ML estimates for known or invented materials

Formula, Space group, System, Functional, Remark, Result
junction between KSbO₃ and AgNb₀.₅Sb₀.₅O₃ grown on LaScO₃(001), -, -, an ML model of a dielectric-dependent hybrid + SOC, this method failed a lab check, hole barrier from the first layer into the second -0.61 eV
triclinic C₁₁H₁₃ON₄Cl, "P1, triclinic", -, ML-r²SCAN+rVV10, -, hole mass 9.6 m_e
monoclinic Ag₂Sr₂Ge, "C2/m, monoclinic", -, ML-DFT (r2SCAN), -, plasma frequency 2.10 eV
KTl2MnCl6, P-1, -, ML-r²SCAN+U+rVV10, -, estimated band gap 0.83 eV
tetragonal ZnAg₂GeS₄, "I-42m, tetragonal", -, ML-DFT (r2SCAN), without LO-TO splitting, highest zone-center phonon frequency 379 cm-1
orthorhombic V₂Mg₃O₈(001) surface, "Cmce, orthorhombic", from the bulk band edges, ML-hybrid DFT (HSE06), -, ionization energy 8.26 eV
a-ZrO₂–Ba₃Pt interface, -, -, ML-DFT (r2SCAN), a learned potential made the glass; this method failed a lab check, effective work function 3.53 eV
cubic TiN (100)/orthorhombic MgB₇ (011), -, -, ML-r²SCAN+rVV10 with HSE06 band edges, this method failed a lab check, electron barrier 1.24 eV
a-Si₀.₈La₀.₂O₁.₉/1L MoSe₂ gate stack, -, -, ML-r²SCAN with hybrid band edges, a learned potential made the glass; this method failed a lab check, electron barrier 2.53 eV
Zn3Ba, Pmmn, (001) surface, ML-RPBE, -, adsorption energy of CO by RPBE -0.51 eV
tetragonal Al₃RuCu₂PdRh(110) surface, "P4mm, tetragonal", -, "ML-BEEF-vdW, on RPBE's structures", -, adsorption energy of H by BEEF-vdW -0.43 eV
B-terminated aluminium diboride-structured TaB₂ (0001) covered by Ta (110), -, -, ML-r²SCAN+rVV10, this method failed a lab check, work of separation 5.66 J/m²
monolayer GaS on Re(10-10), -, -, ML-r²SCAN+rVV10 with HSE06 band edges, this method failed a lab check, electron barrier 0.89 eV
cubic Zn, "Fm-3m, cubic", Si at infinite dilution, ML-DFT (r2SCAN), -, heat of solution from its element 0.87 eV
monoclinic WNiCa₂O₆, "P2₁/c, monoclinic", -, ML-hybrid DFT (HSE06), -, electronic permittivity 4.34
orthorhombic W₈Ir₆Mo₂Mn₃N₂₀, "Cmcm, orthorhombic", -, ML-DFT (r2SCAN), -, bulk modulus 314 GPa
CrB-structured VB (101) covered by CoAl (110), -, -, ML-r²SCAN+rVV10, this method failed a lab check, work of separation 4.10 J/m²
CuPd(110) on LaOBr(001) (matlockite structure), -, -, ML-r²SCAN+rVV10 with HSE06 band edges, -, electron barrier 1.63 eV
amorphous SiO₂–HfO₂ dielectric stack whose terbium oxide interlayer contains 10.9×10¹⁴ cations per square centimetre, -, -, ML-DFT (r2SCAN), a learned potential made the glass; this method failed a lab check; the HfO2 is largely crystalline, threshold shift -0.410 V
trigonal SrPrKTe₃, "P3m1, trigonal", -, ML-r²SCAN+rVV10, 4f levels left out, estimated band gap 1.50 eV
tetragonal Rh₂CoTe₆, "P4₁2₁2, tetragonal", -, ML-r²SCAN+rVV10, -, estimated band gap 0.00 eV
monoclinic Sr₃SeO₆, "P2₁/c, monoclinic", -, ML-hybrid DFT (HSE06), -, estimated band gap 4.74 eV
cubic LuRh₂ (110) grown on trigonal SiTe₂ (01-11), -, -, ML-r²SCAN+rVV10, this method failed a lab check, work of separation 2.68 J/m²
Cd(0001) on Zr-ended SrZrO3(101) (orthorhombic perovskite structure), -, -, ML-r²SCAN+rVV10 with HSE06 band edges, -, electron barrier 1.85 eV